Machine-learning estimates for known or invented materials (not first-principles results):

[ML-DD-r2SCANH with spin-orbit coupling] olivine-type Mg2SnS4: estimated E_gap = 3.81 eV
[ML-hybrid DFT (HSE06)] LiMg14AlO16 (Pmmm): estimated E_gap = 6.53 eV